Calculated results with some random noise added

Crystal & Symmetry & Case & Method & Remark & Result \\
\hline
alpha-Al2O3 & R-3c & defect pair of a substitutional Mg impurity at the Al site and a substitutional Hf impurity at the Al site & approximate DFT-HSE06 & - & E_bind for neutral defects (isolated defects minus complex) 6.56 eV \\
wurtzite ZnO & P6_3mc & defect pair of a Zn vacancy and a substitutional In impurity at the Zn site & approximate DFT-HSE06 & - & E_bind for In_Zn• + V_Zn× → (In_Zn-V_Zn)• (isolated defects minus complex) 0.76 eV \\
4H-SiC & - & defect pair of a substitutional vanadium impurity at the Si site and a substitutional As impurity at the Si site & approximate DFT-HSE06 & - & E_bind for neutral defects (isolated defects minus complex) 1.58 eV \\
c-In2O3 & - & defect pair of a substitutional W impurity at the In site and a substitutional Mg impurity at the In site & approximate DFT-HSE06 & - & E_bind for neutral defects (isolated defects minus complex) 3.36 eV \\
hexagonal GaN & - & defect pair of a substitutional S impurity at the N site and a substitutional C impurity at the Ga site & approximate DFT-HSE06 & - & E_bind for C_Ga• + S_N• + e⁻ → (C_Ga-S_N)• (isolated defects minus complex) 1.13 eV \\
w-AlN & - & defect pair of a substitutional Ti impurity at the Al site and a substitutional S impurity at the N site & approximate DFT-HSE06 & - & E_bind for S_N• + Ti_Al• → (S_N-Ti_Al)•• (isolated defects minus complex) -0.09 eV \\
cassiterite (SnO2) & - & defect pair of an O vacancy and a substitutional In impurity at the Sn site & approximate DFT-HSE06 & - & E_bind for neutral defects (isolated defects minus complex) 2.9 eV \\
cubic GaAs & - & defect pair of a Ga vacancy and an As vacancy & approximate DFT-HSE06 & v_As can rearrange into a lower defect; v_Ga can rearrange into a lower defect & E_bind for V_As• + V_Ga× → (V_As-V_Ga)• (isolated defects minus complex) 2.37 eV \\
HfO2 & Pca21 & Zr on Hf's site next to a vacancy of O & approximate DFT-HSE06 & - & E_bind for Zr_Hf× + V_O′′ → (Zr_Hf-V_O)′′ (isolated defects minus complex) 0.65 eV \\
Si-I & - & defect pair of Cl at an interstitial site and a substitutional Se dopant & approximate DFT-HSE06 & - & E_bind for Fermi level at the valence band maximum (isolated defects minus complex) 0.27 eV \\
monoclinic Ga2O3 & - & defect pair of a substitutional Ge impurity at the Ga site and a substitutional Cl impurity at the O site & approximate DFT-HSE06 & - & E_bind for Fermi level at the host's own trapped hole's level (isolated defects minus complex) -0.56 eV \\
low quartz (SiO2) & - & defect pair of a substitutional Sn impurity at the Si site and a substitutional C impurity at the Si site & approximate DFT-HSE06 & - & E_bind for neutral defects (isolated defects minus complex) 0.46 eV \\